Calculated results with some random noise added

{"formula": "monoclinic HfO2", "sg": "P2_1/c", "case": "(H_i + La_Hf) complex", "xc": "approximate HSE06 hybrid DFT", "E_bind (energy cost of separating the pair) for La_Hf (q = -1) + H_i (q = -1) -> (La_Hf–H_i) (q = -2) [eV]": 0.19}